Within ML-r2SCAN+rVV10, Ta₀.₃₈Al₀.₃₇W₀.₂₅O₂.₂₅ glass (remark: a learned potential made the glass) is found to have a formation energy of -2.81 eV/atom.
Within ML-r2SCAN+rVV10, Al₀.₅Si₀.₃₅Hf₀.₁₅O₁.₇₅ glass (remark: a learned potential made the glass) is found to have a formation energy of -3.18 eV/atom.
Al₀.₃₄Nb₀.₃₃Zr₀.₂₄Y₀.₀₉O₁.₉₅ glass was studied in ML-r2SCAN+rVV10 (remark: a learned potential made the glass), where its formation energy equals -3.24 eV/atom.
amorphous Si66Co30Zr4 oxide was studied in ML-r2SCAN+rVV10 (remark: a learned potential made the glass), where its formation energy equals -2.73 eV/atom.
amorphous Zn86Cu14 oxide was studied in ML-r2SCAN+rVV10 (remark: a learned potential made the glass), where its formation energy equals -1.48 eV/atom.
amorphous Bi83Zr17 oxynitride with 71% N was studied in ML-r2SCAN+rVV10 (remark: a learned potential made the glass), where its formation energy equals -0.67 eV/atom.
hafnium zinc oxynitride glass (Zn/(Hf+Zn) = 0.11, N/(N+O) = 0.52) was studied in ML-r2SCAN+rVV10 (remark: a learned potential made the glass), where its formation energy equals -2.52 eV/atom.
glassy Fe₀.₃₅Co₀.₃₅Nb₀.₂₃Si₀.₀₇ was studied in ML-r²SCAN (remark: a learned potential made the glass), where its formation energy equals 0.01 eV/atom.